HgTeSe2S [P-1, #2] by ML-DFT (r2SCAN) => r2SCAN gap without the coupling 1.00 eV
CsLi2Br2Cl [Cmcm] by ML-DFT (r2SCAN) => r2SCAN gap without the coupling 5.57 eV